A fitted model's guesses for materials that may not exist

When Os(0001)/CaCO$_3$(10$\bar{1}$4) (calcite structure) is calculated with ML-r2SCAN+rVV10 with HSE06 band edges, the Schottky barrier Φ$_n$ is 3.86 eV.

When Zn(0001) on CdF2(111) (fluorite structure) is calculated with ML-r2SCAN+rVV10 with HSE06 band edges, the Schottky barrier Φ$_n$ is 0.28 eV.

When Sn(100)/Ca-ended CaTiO$_3$(010) (orthorhombic perovskite structure) is calculated with ML-r2SCAN+rVV10 with HSE06 band edges, the Schottky barrier Φ$_n$ is 0.77 eV.

We ran ML-r2SCAN+rVV10 with HSE06 band edges on Ni(111)/BaO-ended BaSnO$_3$(001) (cubic perovskite structure) and found that its Schottky barrier Φ$_n$ is -0.19 eV.

When Ca(111)/Al$_2$O$_3$(100) (β-gallia structure) is calculated with ML-r2SCAN+rVV10 with HSE06 band edges, the Schottky barrier Φ$_n$ is 1.23 eV.

When Mo(110)/In$_2$O$_3$(110) (bixbyite structure) is calculated with ML-r2SCAN+rVV10 with HSE06 band edges, the Schottky barrier Φ$_n$ is -0.58 eV.

When Pt(111)/LaGaO$_3$(100) (orthorhombic perovskite structure) is calculated with ML-r2SCAN+rVV10 with HSE06 band edges, the Schottky barrier Φ$_n$ is 2.72 eV.

When CuPd(110)/ZnAl$_2$O$_4$(001) (spinel structure) is calculated with ML-r2SCAN+rVV10 with HSE06 band edges, the Schottky barrier Φ$_n$ is 2.87 eV.

When Pb(001)/Zr-ended CaZrO$_3$(010) (orthorhombic perovskite structure) is calculated with ML-r2SCAN+rVV10 with HSE06 band edges, the Schottky barrier Φ$_n$ is 2.17 eV.

When Pb(111)/BeO(11$\bar{2}$0) (wurtzite structure) is calculated with ML-r2SCAN+rVV10 with HSE06 band edges, the Schottky barrier Φ$_n$ is 4.61 eV.

When Ni(111)/HfGeO$_4$(001) (scheelite structure) is calculated with ML-r2SCAN+rVV10 with HSE06 band edges, the Schottky barrier Φ$_n$ is 2.09 eV.

We ran ML-r2SCAN+rVV10 with HSE06 band edges on Y(0001)/CaMoO$_4$(001) (scheelite structure) and found that its Schottky barrier Φ$_n$ is 0.50 eV.

When Os(0001)/YAlO$_3$(001) (orthorhombic perovskite structure) is calculated with ML-r2SCAN+rVV10 with HSE06 band edges, the Schottky barrier Φ$_n$ is 3.67 eV.

We ran ML-r2SCAN+rVV10 with HSE06 band edges on Cu(001)/ZrO$_2$(111) (baddeleyite structure) and found that its Schottky barrier Φ$_n$ is 1.26 eV.

When Au(001)/CaO(110) (rock salt structure) is calculated with ML-r2SCAN+rVV10 with HSE06 band edges, the Schottky barrier Φ$_n$ is 2.82 eV.

We ran ML-r2SCAN+rVV10 with HSE06 band edges on In(101)/PbF$_2$(111) (fluorite structure) and found that its Schottky barrier Φ$_n$ is 1.82 eV.